# Output of a DFT surrogate (not simulated directly)

Calculations on tetragonal Er2Pt9Ga intermetallic (P4/mmm) with ML-r2SCAN meta-GGA yield a density of 18.5 g/cm³.

With ML-r2SCAN meta-GGA, we obtain for triclinic AmMoO4Cl (P-1) a density of 5.72 g/cm³.

Calculations on trigonal barium lead titanium oxide (Ba3PbTi2O9) (P-3m1) with ML-r2SCAN meta-GGA yield a density of 6.90 g/cm³.

With ML-r2SCAN meta-GGA, we obtain for Ba8As2S5 (P21/c) a density of 4.44 g/cm³.

Calculations on monoclinic Cr6Ge2SnSe3 (C2/m) with ML-r2SCAN meta-GGA yield a density of 6.14 g/cm³.

With ML-r2SCAN meta-GGA, we obtain for tetragonal niobium sulfide (Nb2S) (P4/nmm) a density of 6.89 g/cm³.

Calculations on rhombohedral Sc2PdBi2 intermetallic (R3m) with ML-HSE06+D3 yield a density of 8.93 g/cm³.

With ML-r2SCAN meta-GGA, we obtain for Nb5Ga (P21/m) a density of 8.44 g/cm³.

With ML-r2SCAN+rVV10, we obtain for monoclinic Ca2Al3In6AsP7N3 (P2_1/c) a density of 4.28 g/cm³.

Calculations on Si2Tc3Ni9Sn6P16 (P-62m) with ML-r2SCAN+rVV10 yield a density of 6.29 g/cm³.

Calculations on rhombohedral Ta2CSb2 (R-3m) with ML-r2SCAN+rVV10 yield a density of 10.3 g/cm³.

With ML-r2SCAN meta-GGA, we obtain for Mn7Ta8ZnSi8 (F-43m) a density of 10.3 g/cm³.